{"compound": "Y3Mg5Sc2Sb10Rh20(0001) surface", "space_group": "R-3m, #166", "method": "ML-r2SCAN", "WF [eV]": 3.72}
{"compound": "Cu5Si2(112) surface", "space_group": "C2/m, #12", "method": "ML-r2SCAN", "WF [eV]": 4.86}
{"compound": "IrGa15Bi8P8(001) surface", "space_group": "C2, #5", "method": "ML-r2SCAN+rVV10", "WF [eV]": 4.57}
{"compound": "HfTaN2(11-20) surface", "space_group": "P63/mmc, #194", "method": "ML-r2SCAN", "WF [eV]": 3.64}